Estimates, from a fitted model

# ML-estimated C11 [gigapascals]; ML-estimated Debye temperature [K]
Ni₀.₉₇Ga₀.₀₃O: 318 595
Hg₀.₉₇Be₀.₀₃Cl: 21.4 115
MoCr₂EuO₇: 266 465
Be₁₂Mg: 268 1163
PdHgCeTb: 93 153
BiPbF: 79 134
W₅Ni₁₃: 382 397
Ru₀.₆₁Os₀.₃₉: 654 512